ML-HSE predicts that C$_{11}$H$_{15}$N$_5$S in P-1 has a predicted band gap of 3.80 eV.
ML-HSE gives ZnMg2SeS2 in Cmc21 a predicted band gap of 3.87 eV.
ML-HSE gives Y$_2$MgO$_2$S$_2$ in R-3m a predicted band gap of 4.12 eV.
ML-HSE predicts that AgCu$_2$TaSe$_4$ in P-42m has a predicted band gap of 2.35 eV.
ML-GW (G0W0@r²SCAN) predicts that Ba8Sr8Ti15SiO48 in I4mm has a predicted band gap of 3.64 eV.
ML-HSE gives NdFeB$_5$O$_{10}$ in P2$_1$/c (remark: 4f levels left out) a predicted band gap of 4.06 eV.
ML-HSE predicts that LaAs$_3$Cs$_6$ in P2$_1$/m has a predicted band gap of 1.11 eV.
ML-G0W0 with spin-orbit coupling gives Li2TlSb in Fm-3m a predicted band gap of 0.34 eV.